Surrogate-model predictions

## Li(111) (Im3̄m)/MgI₂(0001) (P3̄m1) interface
surrogate r2SCAN+rVV10 results
remark: this method failed a lab check: work of separation
interfacial work of separation: 0.2 J/m2

## NbIr₃(111) (Pm3̄m)/Zr₂InN(0001) (P6₃/mmc) interface
surrogate r2SCAN+rVV10 results
interfacial work of separation: 5.4 J/m2

## PdGa(100) (P2₁3)/PdSi(101) (Pnma) interface
surrogate r2SCAN+rVV10 results
interfacial work of separation: 2.2 J/m2

## I4/mmm ZrH2(101) on Fm-3m Ni(110)
surrogate r2SCAN+rVV10 results
interfacial work of separation: 3.4 J/m2

## W₂C(111) (Pbcn)/Mo(110) (Im3̄m) interface
surrogate r2SCAN+rVV10 results
interfacial work of separation: 5.1 J/m2

## MnSb(101̄0) (P6₃/mmc)/Ta₂C(101̄0) (P3̄m1) interface
surrogate r2SCAN+rVV10 results
interfacial work of separation: 3.2 J/m2

## Sc₂C(011̄1) (P3̄m1)/Ni₂B(211) (I4/mcm) interface
surrogate r2SCAN+rVV10 results
interfacial work of separation: 3.7 J/m2

## BaO(100) (Fm3̄m)/AgI(110) (F4̄3m) interface
surrogate r2SCAN+rVV10 results
interfacial work of separation: 0.5 J/m2

## Lu(101̄0) (P6₃/mmc)/TiAl₃(112) (I4/mmm) interface
surrogate r2SCAN+rVV10 results
interfacial work of separation: 2.8 J/m2

## Nb₃Sn(110) (Pm3̄n)/MgIn₂S₄(100) (Fd3̄m) interface
surrogate r2SCAN+rVV10 results
remark: this method failed a lab check: work of separation
interfacial work of separation: 3.1 J/m2

## CuAu₃(111) (Pm3̄m)/LuPO₄(110) (I4₁/amd) interface
surrogate r2SCAN+rVV10 results
remark: this method failed a lab check: work of separation
interfacial work of separation: 0.7 J/m2

## YSi(010) (Cmcm)/Ru(101̄0) (P6₃/mmc) interface
surrogate r2SCAN+rVV10 results
interfacial work of separation: 4.2 J/m2

## PtGe(001) (Pnma)/SrSnO₃(010) (Pnma) interface
surrogate r2SCAN+rVV10 results
remark: this method failed a lab check: work of separation
interfacial work of separation: 1.6 J/m2

## ThN(100) (Fm3̄m)/NbSe₂(0001) (P6₃/mmc) interface
surrogate r2SCAN+rVV10 results
interfacial work of separation: 2.3 J/m2

## Hf₂Ge(112) (I4/mcm)/Ti₂AlN(0001) (P6₃/mmc) interface
surrogate r2SCAN+rVV10 results
interfacial work of separation: 3.9 J/m2

## Co₂B(101) (I4/mcm)/CuAl₂(101) (I4/mcm) interface
surrogate r2SCAN+rVV10 results
interfacial work of separation: 4 J/m2

## Na₂O(110) (Fm3̄m)/Mg₂Si(110) (Fm3̄m) interface
surrogate r2SCAN+rVV10 results
interfacial work of separation: 1.1 J/m2

## SiTe₂(011̄1) (P3̄m1)/YB₄(100) (P4/mbm) interface
surrogate r2SCAN+rVV10 results
interfacial work of separation: 1.8 J/m2

## TiTe₂(0001) (P3̄m1)/WP₂(111) (Cmc2₁) interface
surrogate r2SCAN+rVV10 results
interfacial work of separation: 0.6 J/m2

## BaTiO₃(210) (P4mm)/CdS(112̄0) (P6₃mc) interface
surrogate r2SCAN+rVV10 results
interfacial work of separation: 0.6 J/m2

## Ti₂GaN(0001) (P6₃/mmc)/TlBiS₂(011̄2) (R3̄m) interface
surrogate r2SCAN+rVV10 results
remark: this method failed a lab check: work of separation
interfacial work of separation: 2.8 J/m2

## LaGa₂(0001) (P6/mmm)/Po(100) (Pm3̄m) interface
surrogate r2SCAN+rVV10 results
interfacial work of separation: 2 J/m2

## TbN(100) (Fm3̄m)/AgBr(100) (Fm3̄m) interface
surrogate r2SCAN+rVV10 results
interfacial work of separation: 0.9 J/m2

## DyH₂(111) (Fm3̄m)/GeSb₂Te₄(0001) (R3̄m) interface
surrogate r2SCAN+rVV10 results
remark: this method failed a lab check: work of separation
interfacial work of separation: 1 J/m2

## CuAu(001) (P4/mmm)/W(100) (Im3̄m) interface
surrogate r2SCAN+rVV10 results
interfacial work of separation: 4.5 J/m2

## Rh(110) (Fm3̄m)/ThNi₂(101̄1) (P6/mmm) interface
surrogate r2SCAN+rVV10 results
interfacial work of separation: 4.8 J/m2

## BaTe(100) (Fm3̄m)/HfO₂(100) (Pca2₁) interface
surrogate r2SCAN+rVV10 results
interfacial work of separation: 0.9 J/m2

## CaHBr(001) (P4/nmm)/AgCl(100) (Fm3̄m) interface
surrogate r2SCAN+rVV10 results
interfacial work of separation: 0.5 J/m2

## Ti₂InN(0001) (P6₃/mmc)/Co₂MnGa(111) (Fm3̄m) interface
surrogate r2SCAN+rVV10 results
interfacial work of separation: 5.2 J/m2

## F-43m LuNiSb(110) on R-3m RbSmO2(10-14)
surrogate r2SCAN+rVV10 results
interfacial work of separation: 1 J/m2

## Cu3Au(111) on Nb2O5(110) (B-type pentoxide structure)
surrogate r2SCAN+rVV10 results
remark: this method failed a lab check: a work of adhesion's change between two substrates
interfacial work of separation: 0.9 J/m2

## Bi₂TeO₆(010) (Cmce)/ZnS(100) (F4̄3m) interface
surrogate r2SCAN+rVV10 results
interfacial work of separation: 1.6 J/m2